Neural-network predictions for possibly hypothetical materials (not first-principles results):

When the MgO(100) [Fm$\bar{3}$m]/NbAs(001) [I4$_{1}$md] interface is calculated with ML-r2SCAN+rVV10, the smallest cross-interface atomic separation is 2.2 Å.
We ran ML-r2SCAN+rVV10 on Zr$_{2}$Se in P6$_{3}$/mmc, hexagonal and found that its cohesive energy is 5.9 eV atom⁻¹.
When Au$_{4}$BiSi in Amm2, orthorhombic is calculated with ML-DFT-r2SCAN, the bandgap calculated with spin–orbit coupling (SOC) is 0.0 eV.
When B-type pentoxide-structured Ta$_{2}$O$_{5}$(110) covered by Sr(111) is calculated with ML-r2SCAN+rVV10, the interface distance d$_{int}$ is 1.4 Å.
We ran ML-r2SCAN+rVV10 shifted to the HSE06 gap on Sc2SeS6 in C2/m and found that its predicted optical absorption onset relative to E$_{g}$ is 0.32 eV.
We ran ML-DFT-r2SCAN on Cs$_{2}$PdF$_{6}$ in P6$_{3}$mc, hexagonal and found that its second-order elastic constant C$_{33}$ is 34 GPa.
When BiZr$_{2}$GeTe$_{4}$ in P2/m, monoclinic is calculated with ML-r2SCAN+rVV10, the interband part of Im ε(ω) at a photon energy of 0.5 eV is 30.
We ran ML-r2SCAN shifted to the HSE06 gap with spin–orbit coupling on Rb2TlMg2F7 in C2 and found that its static index of refraction (electronic only) is 1.58.
When La$_{8}$Au$_{2}$In in C2/m, monoclinic is calculated with ML-DFT-r2SCAN, the R at λ = 650 nm is 67 %.
When Ni$_{3}$Cr$_{2}$O$_{6}$ in C2/m, monoclinic is calculated with ML-r2SCAN+U, the lattice vibrational free energy at 100 K is 69 meV atom⁻¹.
When RbKGa2Cl8 in R-3 is calculated with ML-r2SCAN+rVV10, the effective mass of electrons along the crystallographic c axis is 0.6 m₀.
When La$_{5}$PdIr$_{2}$ in I4/mcm, tetragonal is calculated with ML-DFT-r2SCAN, the interband part of Im ε(ω) at a photon energy of 3 eV is 13.
We ran ML-DFT-r2SCAN on Cu$_{9}$AuBi$_{2}$ in P4/mmm, tetragonal and found that its lowest principal unscreened plasma frequency is 5.4 eV.
When La$_{6}$Hf$_{2}$TaMo$_{4}$W$_{3}$C$_{16}$ in I4/mmm, tetragonal is calculated with ML-DFT-r2SCAN, the interband part of Im ε(ω) at a photon energy of 5 eV is 10.
We ran ML-DFT-r2SCAN on Hf2Sn2BiAu in I4mm and found that its ρ$_{0λ}$ along the best axis is 17 ×10⁻¹⁶ Ω m².
When non-crystalline (ZnO)0.837(Ga2O3)0.128(In2O3)0.035 is calculated with ML-r2SCAN with HSE06's shift (remark: a learned potential made the glass; this method failed a lab check), the RI at 633 nm is 2.02.